# A fitted model's guesses for real and hypothetical materials

Calculations on the a-SiO<sub>2</sub>/a-HfO<sub>2</sub> heterostructure with a ternary oxide interlayer of 75 cation% Sc and 25 cation% Ga with ML-r2SCAN meta-GGA (remark: a learned potential made the glass; this method failed a lab check; the HfO2 is largely crystalline) yield a threshold-voltage change (ΔV<sub>TH</sub>) of -0.092 V.
Calculations on amorphous SiO2/HfO2 with an oxide layer of 75% In and 25% Lu with ML-r2SCAN meta-GGA (remark: a learned potential made the glass; this method failed a lab check; the HfO2 is largely crystalline) yield a threshold-voltage change (ΔV<sub>TH</sub>) of -0.159 V.
With ML-r2SCAN meta-GGA, we obtain for the a-SiO<sub>2</sub>/a-HfO<sub>2</sub> heterostructure with a ternary oxide interlayer of 50 cation% Tb and 50 cation% Tc (remark: a learned potential made the glass; this method failed a lab check; the HfO2 is largely crystalline) a threshold-voltage change (ΔV<sub>TH</sub>) of -0.302 V.
With ML-r2SCAN meta-GGA, we obtain for the a-SiO<sub>2</sub>/a-HfO<sub>2</sub> heterostructure with a ternary oxide interlayer of 75 cation% P and 25 cation% Sc (remark: a learned potential made the glass; this method failed a lab check; the HfO2 is largely crystalline) a threshold-voltage change (ΔV<sub>TH</sub>) of -0.395 V.
Calculations on the a-SiO<sub>2</sub>/a-HfO<sub>2</sub> heterostructure with a ternary oxide interlayer of 75 cation% W and 25 cation% Ta with ML-r2SCAN meta-GGA (remark: a learned potential made the glass; this method failed a lab check; the HfO2 is largely crystalline) yield a threshold-voltage change (ΔV<sub>TH</sub>) of -0.216 V.
With ML-r2SCAN meta-GGA, we obtain for the a-SiO<sub>2</sub>/a-HfO<sub>2</sub> heterostructure with a ternary oxide interlayer of 50 cation% Lu and 50 cation% Te (remark: a learned potential made the glass; this method failed a lab check; the HfO2 is largely crystalline) a threshold-voltage change (ΔV<sub>TH</sub>) of -0.436 V.
With ML-r2SCAN meta-GGA, we obtain for the a-SiO<sub>2</sub>/a-HfO<sub>2</sub> heterostructure with a ternary oxide interlayer of 75 cation% Mn and 25 cation% W (remark: a learned potential made the glass; this method failed a lab check; the HfO2 is largely crystalline) a threshold-voltage change (ΔV<sub>TH</sub>) of -0.331 V.
Calculations on the a-SiO<sub>2</sub>/a-HfO<sub>2</sub> heterostructure with a ternary oxide interlayer of 50 cation% U and 50 cation% Ti with ML-r2SCAN meta-GGA (remark: a learned potential made the glass; this method failed a lab check; the HfO2 is largely crystalline) yield a threshold-voltage change (ΔV<sub>TH</sub>) of -0.217 V.
Calculations on the a-SiO<sub>2</sub>/a-HfO<sub>2</sub> heterostructure with a ternary oxide interlayer of 75 cation% Bi and 25 cation% Al with ML-r2SCAN meta-GGA (remark: a learned potential made the glass; this method failed a lab check; the HfO2 is largely crystalline) yield a threshold-voltage change (ΔV<sub>TH</sub>) of -0.580 V.
With ML-r2SCAN meta-GGA, we obtain for the a-SiO<sub>2</sub>/a-HfO<sub>2</sub> heterostructure with a ternary oxide interlayer of 75 cation% Mo and 25 cation% Li (remark: a learned potential made the glass; this method failed a lab check; the HfO2 is largely crystalline) a threshold-voltage change (ΔV<sub>TH</sub>) of -0.570 V.
With ML-r2SCAN meta-GGA, we obtain for the a-SiO<sub>2</sub>/a-HfO<sub>2</sub> heterostructure with a ternary oxide interlayer of 75 cation% Al and 25 cation% Sm (remark: a learned potential made the glass; this method failed a lab check; the HfO2 is largely crystalline) a threshold-voltage change (ΔV<sub>TH</sub>) of -0.081 V.
Calculations on (Nb,Tl)O<sub>x</sub>-inserted amorphous SiO<sub>2</sub>/HfO<sub>2</sub> at a cation dose of 3.6×10¹⁴ cm⁻² (50% Nb, 50% Tl) with ML-r2SCAN meta-GGA (remark: a learned potential made the glass; this method failed a lab check; the HfO2 is largely crystalline) yield a threshold-voltage change (ΔV<sub>TH</sub>) of -0.640 V.
Calculations on TlO_x-inserted amorphous SiO<sub>2</sub>/HfO<sub>2</sub> with ML-r2SCAN meta-GGA (remark: a learned potential made the glass; this method failed a lab check; the HfO2 is largely crystalline) yield a threshold-voltage change (ΔV<sub>TH</sub>) of -1.157 V.
Calculations on the a-SiO<sub>2</sub>/a-HfO<sub>2</sub> heterostructure with a ternary oxide interlayer of 75 cation% P and 25 cation% B with ML-r2SCAN meta-GGA (remark: a learned potential made the glass; this method failed a lab check; the HfO2 is largely crystalline) yield a threshold-voltage change (ΔV<sub>TH</sub>) of -0.428 V.
Calculations on the a-SiO<sub>2</sub>/a-HfO<sub>2</sub> heterostructure with a ternary oxide interlayer of 50 cation% In and 50 cation% P with ML-r2SCAN meta-GGA (remark: a learned potential made the glass; this method failed a lab check; the HfO2 is largely crystalline) yield a threshold-voltage change (ΔV<sub>TH</sub>) of -0.257 V.
Calculations on the a-SiO<sub>2</sub>/a-HfO<sub>2</sub> heterostructure with a ternary oxide interlayer of 50 cation% Sc and 50 cation% Ti with ML-r2SCAN meta-GGA (remark: a learned potential made the glass; this method failed a lab check; the HfO2 is largely crystalline) yield a threshold-voltage change (ΔV<sub>TH</sub>) of -0.070 V.